Surrogate-model predictions

| compound | theory | remark | result |
|---|---|---|---|
| orthorhombic Ag2GeS3 (100)/hexagonal CaAgAs (10-10) junction | ML-r2SCAN+rVV10 | - | work of separation (WoS) 1.03 J/m^2 |
| Co (0001) in contact with V-terminated VB2 (0001) | ML-r2SCAN+rVV10 | this method has passed no lab check, and failed one on pairs that react | interfacial cleavage energy 5.35 J/m^2 |
| Td-WTe2 (001)/hcp Os (0001) junction | ML-r2SCAN+rVV10 | - | work of separation (WoS) 1.57 J/m^2 |
| F-43m BAs(100) on I4/mmm Na2HgO2(001) | ML-r2SCAN+rVV10 | - | work of separation (WoS) 2.56 J/m^2 |